| crystal | space group | system | theory | remark | result |
|---|---|---|---|---|---|
| orthorhombic NdAlGe4C4N2 | Cmc21, #36 | (010)-oriented surface | an ML model of the study of adsorption in HSE06 (starting from r2SCAN's structures) | - | HSE06 adsorption energy of S -0.98 eV |
| tetragonal ZnFe16Pt2Rh | P4/mmm, #123 | - | ML-DFT (r2SCAN) | - | bare plasma frequency ωpl 5.11 eV |
| MoCl3 | P63/m | (10-10) surface, from the bulk band edges | ML-DFT (r2SCAN) | - | E_vac − E_VBM 7.11 eV |
| tetragonal LaOs4Al8 | I4/mmm, #139 | (110)-oriented surface | ML-DFT (r2SCAN) | - | WF 3.76 eV |
| rhombohedral Hf15Ga2Au3 | R3c, #161 | - | ML-r2SCAN+rVV10 | - | modulus of rigidity 60 GPa |
| triclinic K2Mg2CoSb3O12 | P-1, #2 | - | ML-hybrid DFT (HSE06) | - | estimated energy gap 3.66 eV |
| MgMn4O8 | R-3m | at 300 K | ML-DFT (r2SCAN) | - | κ_lat without phonon-isotope scattering 12.6 W/mK |
| Co2CuSnGe | Pmma | - | ML-DFT (r2SCAN) | - | enthalpy of formation 0.02 eV atom⁻¹ |
| triclinic Pb5(O2)(PO4)3 | P1, #1 | - | ML-DFT (r2SCAN) | - | electron band mass 6.5 m₀ |
| orthorhombic CrCuPd4Pt9Br9 | Amm2, #38 | - | ML-DFT (r2SCAN) | - | bare plasma frequency ωpl 1.78 eV |
| a-Si0.95Ta0.05OxNy (N/(N+O) = 0.34) | - | - | an ML model of a learned potential | - | mass density 2.90 g/cm^3 |
| I41/a SrWO4(001) on Fddd Sc2S3(001) | - | - | ML-r2SCAN+rVV10 with HSE06 band edges | - | VBM of SrWO4 relative to Sc2S3 -3.00 eV |
| Rb3Se2S | P-62m | - | ML-r2SCAN+rVV10 | - | effective mass of holes 2.63 m₀ |
| PrH2(111) [Fm-3m] on Sr2B2O5(001) [P21/c] | - | - | ML-r2SCAN+rVV10 with HSE06 band edges | this method failed a lab check; 4f levels left out | electron injection barrier 1.11 eV |
| monoclinic ordered Zn0.8Cd0.2Te0.2Se0.4S0.4 | C2, #5 | - | ML-r2SCAN+rVV10 | - | modulus of rigidity 26.1 GPa |
| Na6Be2Zn2Re3Au3O22 | P21/c | - | ML-DFT (r2SCAN) | - | enthalpy of formation -1.65 eV atom⁻¹ |
| tetragonal MgGa2PtAs4 | I-4, #82 | - | ML-DFT (r2SCAN) | - | enthalpy of formation -0.34 eV atom⁻¹ |
| tetragonal Sc2Ni2In | P4/mbm, #127 | - | ML-DFT (r2SCAN) | - | bare plasma frequency ωpl 3.92 eV |
| hexagonal NaI | P63/mmc, #194 | - | ML-DFT (r2SCAN) | - | static εr 5.97 |
| monolayer MoSSe (S side down) on Al(111) | - | - | ML-r2SCAN+rVV10 | - | unrelaxed separation energy per unit area 0.47 J m-2 |
| K8O | I4/m | - | ML-DFT (r2SCAN) | - | estimated energy gap 0.00 eV |
| hexagonal TiSc2C2 | P-6m2, #187 | (10-11)-oriented surface | ML-DFT (PBEsol) | - | WF 3.16 eV |
| LaHf deposited on SiO2 | - | - | ML-DFT (r2SCAN) | a learned potential made the glass; this method failed a lab check | effective work function 3.12 eV |
| NbAl3/ZnSe(001) metal-semiconductor junction | - | - | ML-DFT (r2SCAN) | - | interfacial energy 1.00 J m-2 |